## γ-Mg2GeO4(111) covered by cubic RbI(100)
ML-r²SCAN+rVV10 with HSE06 band edges results
valence band offset of RbI with respect to Mg2GeO4: 1.09 eV

## cubic RbF(100) covered by tetragonal CuGaS2(101)
ML-r²SCAN+rVV10 with HSE06 band edges results
valence band offset of CuGaS2 with respect to RbF: 2.63 eV

## cubic PbS(110) covered by cubic MgAl2O4(110), coincidence cell 3
ML-r²SCAN+rVV10 with HSE06 band edges results
valence band offset of MgAl2O4 with respect to PbS: -3.22 eV

## cubic LaAlO3(100) covered by orthorhombic perovskite YScO3(001)
ML-r²SCAN+rVV10 with HSE06 band edges results
valence band offset of YScO3 with respect to LaAlO3: 0.33 eV

## tetragonal SnO2(101) covered by cubic PrN(100)
ML-r²SCAN+rVV10 with HSE06 band edges results
remark: 4f levels left out
valence band offset of PrN with respect to SnO2: 2.84 eV

## cubic Ge(110) covered by PbFCl-type NdSF(001)
ML-r²SCAN+rVV10 with HSE06 band edges results
remark: 4f levels left out
valence band offset of NdSF with respect to Ge: -2.45 eV

## orthorhombic FeSi2(201) covered by tetragonal Ba2ZnN2(001)
ML-r²SCAN+rVV10 with HSE06 band edges results
valence band offset of Ba2ZnN2 with respect to FeSi2: 0.10 eV

## P-3m1 MgBe2N2(0001) on I41/amd YVO4(100)
ML-r²SCAN+rVV10 with HSE06 band edges results
valence band offset of MgBe2N2 with respect to YVO4: 3.07 eV

## Fm-3m NaI(100) on F-43m BN(100), fit 2
ML-r²SCAN+rVV10 with HSE06 band edges results
valence band offset of NaI with respect to BN: -0.05 eV

## cubic ScN(100) covered by cubic MgS(100)
ML-r²SCAN+rVV10 with HSE06 band edges results
valence band offset of MgS with respect to ScN: -1.23 eV

## Fm-3m NaCl(100) on F-43m TaRuSb(110)
ML-r²SCAN+rVV10 with HSE06 band edges results
valence band offset of NaCl with respect to TaRuSb: -4.57 eV

## cubic BaZrO3(110) covered by orthorhombic SiSe2(110)
ML-r²SCAN+rVV10 with HSE06 band edges results
valence band offset of SiSe2 with respect to BaZrO3: 0.41 eV

## P42/nmc ZrO2(100) on R-3m RbErS2(10-14)
ML-r²SCAN+rVV10 with HSE06 band edges results
remark: 4f levels left out
valence band offset of ZrO2 with respect to RbErS2: -2.05 eV

## P63mc Al4SiC4(10-10) on Pnnm FeP2(101)
ML-r²SCAN+rVV10 with HSE06 band edges results
valence band offset of Al4SiC4 with respect to FeP2: -0.31 eV

## cuprite Cu2O(110) covered by rhombohedral InF3(10-14)
ML-r²SCAN+rVV10 with HSE06 band edges results
valence band offset of InF3 with respect to Cu2O: -4.76 eV

## monoclinic InGa3N4(010) [wurtzite (11-20)] covered by columbite-type CaNb2O6(110)
ML-r²SCAN+rVV10 with HSE06 band edges results
valence band offset of CaNb2O6 with respect to InGa3N4: -2.07 eV